WO3(010) covered by Sb(0001)
functional: ML-r²SCAN+rVV10 with HSE06 band edges
n-type barrier height: 0.17 eV

NbN(100) contact to InSe monolayer
functional: ML-r²SCAN+rVV10 with HSE06 band edges
remark: this method failed a lab check
n-type barrier height: 0.27 eV

TiC(001) covered by W(110)
functional: ML-r²SCAN+rVV10
remark: this method failed a lab check
work of separation (WoS): 4.13 J m⁻²

crystalline MoC deposited on ZrO2, with 2 O/nm² at the interface
functional: ML-DFT-r2SCAN
remark: a learned potential made the glass; this method failed a lab check
effective gate work function φm,eff: 4.07 eV